Estimated by a model fitted to DFT

crystal & symmetry & case & theory & remark & result \\
\hline
monoclinic ZrO2 & P21/c & As on Zr's site next to N on O's site & estimated HSE06 & shallow levels aren't counted & transition level above valence band (+4/+2) 1.72 eV \\
C & Fd-3m & interstitial Mn next to interstitial Na & estimated HSE06 & shallow levels aren't counted & transition level above valence band (+2/+1) 2.73 eV \\
bixbyite In2O3 & Ia-3 & Si on O's site next to Zn on In's site & ML-estimated HSE06 & - & binding energy (positive if they attract) (Si_O(+2) + Zn_In(-1) → Si_O–Zn_In(+1)) 2.14 eV \\
rutile SnO$_{2}$ & P4$_{2}$/mnm & tantalum incorporated on the tin sublattice neighboring manganese incorporated on the tin sublattice & ML-HSE06 & shallow levels aren't counted & transition level above valence band (+1/0) 1.88 eV \\